Estimates for ideal, clean interfaces

the Ca(110)/Sc3InN(110) interface was studied in ML-predicted r²SCAN+rVV10, where its W_sep equals 1.41 J/m².

the Rb2PtC2(10-10)/ScTaO4(110) interface was studied in ML-predicted r²SCAN+rVV10, where its W_sep equals 0.36 J/m².

the RuAl(110)/Ag3AsS3(11-20) interface was studied in ML-predicted r²SCAN+rVV10 (remark: this method failed a lab check: work of separation), where its W_sep equals 1.9 J/m².

Sc(0001) bonded to BiOCl(001) was studied in ML-predicted r²SCAN+rVV10 (remark: this method failed a lab check: a work of adhesion's change between two substrates), where its W_sep equals 1.69 J/m².